Learned estimates of DFT results for materials that may not exist (not calculations).

a LaMg(100) (Pm-3m)/InSe(0001) (P-6m2) stack was studied in ML-r²SCAN+rVV10 with HSE06 band edges (remark: this method failed a lab check), where its electron barrier equals 0.74 eV.
a Fe(110) (Im-3m)/ZnAs(001) (Pbca) stack was studied in ML-r²SCAN+rVV10 with HSE06 band edges (remark: this method failed a lab check), where its electron barrier equals 0.76 eV.
Within ML-r²SCAN+rVV10 with HSE06 band edges, a Ti(10-10) (P63/mmc)/Ba2PbO4(001) (I4/mmm) stack (remark: this method failed a lab check) is found to have an electron barrier of -0.36 eV.
Within ML-r²SCAN+rVV10 with HSE06 band edges, a Pd(111) (Fm-3m)/Ag4SiO4(110) (P42/n) stack (remark: this method failed a lab check) is found to have an electron barrier of 0.82 eV.
a Pd(111) (Fm-3m)/Zr2N2S(0001) (P63/mmc) stack was studied in ML-r²SCAN+rVV10 with HSE06 band edges (remark: this method failed a lab check), where its electron barrier equals 0.23 eV.
Within ML-r²SCAN+rVV10 with HSE06 band edges, a Fe2B(101) (I4/mcm)/SnF4(001) (I4/mmm) stack (remark: this method failed a lab check) is found to have an electron barrier of 0.09 eV.
Within ML-r²SCAN+rVV10 with HSE06 band edges, a TaSb2(001) (C2/m)/LiCoO2(0001) (R-3m) stack, lattice match 2 (remark: this method failed a lab check) is found to have an electron barrier of 1.25 eV.
Within ML-r²SCAN+rVV10 with HSE06 band edges, P4/mmm CuAu(001) on Fm-3m BaS(100) (remark: this method failed a lab check) is found to have an electron barrier of 0.46 eV.
a SrAg5(10-10) (P6/mmm)/CaO(100) (Fm-3m) stack was studied in ML-r²SCAN+rVV10 with HSE06 band edges (remark: this method failed a lab check), where its electron barrier equals 2.38 eV.
a Re(10-10) (P63/mmc)/K2Se(110) (Fm-3m) stack was studied in ML-r²SCAN+rVV10 with HSE06 band edges (remark: this method failed a lab check), where its electron barrier equals 0.33 eV.
Within ML-r²SCAN+rVV10 with HSE06 band edges, Fd-3m LiZn(111) on R3m CsGeI3(11-20) (remark: this method failed a lab check) is found to have an electron barrier of 0.24 eV.
Within ML-r²SCAN+rVV10 with HSE06 band edges, a ZrSiS(001) (P4/nmm)/BaF2(110) (Fm-3m) stack (remark: this method failed a lab check) is found to have an electron barrier of 4.91 eV.